# Predictions of a model fitted to DFT for known or invented materials (not first-principles results)

With ML-r²SCAN+U shifted to the HSE06 gap, we obtain for orthorhombic FeGeF7 (space group Pnna) a Abbe number of 49.
Calculations on Hf2Ti10Sn3C7 (space group C2) with ML-r²SCAN yield a Poisson ratio of 0.22.
With ML-r²SCAN+rVV10, we obtain for monoclinic Mn12As3NTe6 (space group Cc) a hole density of states mass of 2.9 m_e.
With ML-r²SCAN, we obtain for FrHg5Cl11 (space group C2/m) an electron polaron mass of 1.1 m_e.
Calculations on rhombohedral PrYS2 (space group R-3m) with ML-r²SCAN yield a Debye temperature of 346 K.
With ML-r²SCAN, we obtain for monoclinic SrZrAlN3 (space group P21/m) a Poisson ratio of 0.25.
With ML-r²SCAN, we obtain for rhombohedral Mg2CuRuO6 (space group R-3) a vibrational free energy (600 K) of -34 meV/atom.
With ML-r²SCAN+rVV10, we obtain for a neutral S-site vacancy (V_S) in monoclinic Sm2SbS2 (space group C2/m) (in the sulfur-rich limit) (remark: 4f moments left out) a change of net moment of 0.0 μB.